ML-r2SCAN+rVV10 predicts that ordered ZnTe₀.₅Se₀.₅ (space group Cm, no. 8) has an elastic shear modulus of 27 GPa.
ML-r2SCAN+rVV10 predicts that Si₇₃Hf₁₇H₃O₇ glass (ρ = 2.140 g/cm³) (remark: a learned potential made the glass) has a formation energy per atom of -0.3 eV per atom.